Approximate values from a learned model for materials that may not exist (not calculations).

When a Ba2NdTaO6(401) slab (space group C2/m) is calculated with ML-r2SCAN (remark: 4f levels left out), the VBM depth below vacuum is 5.1 eV.

We ran ML-LDA on a neutral nitrogen-site vacancy (V_N) in CaHfN2 (space group R-3m) (N-rich regime) and found that its defect formation energy is 3.5 eV.

When a Pd5Ir4(301) slab (space group I4/mmm) is calculated with ML-r2SCAN, the vacuum work function is 5.3 eV.

We ran ML-r2SCAN on Ce10YSbTe9 (space group I4/m) and found that its orientation-averaged linear expansion coefficient α(300 K) is 12 10⁻⁶/K.

We ran ML-HSE06 on a platinum-site vacancy (V_Pt) in Ta2Pt2SnSi (space group Pm) (remark: further charges may be stable) and found that its (0/-) level relative to the valence band maximum is 1.2 eV.

We ran ML-r2SCAN+rVV10 on a C13H19ClO3(112) slab (space group P-1) and found that its VBM depth below vacuum is 5.6 eV.

We ran ML-HSE06 on Y2Ni3Sn5 (space group Cmc2_1) and found that its predicted energy gap is 0.0 eV.

When a Zn3Se2S(010) slab (space group Cc) is calculated with ML-r2SCAN+rVV10, the surface formation energy is 0.6 J m⁻².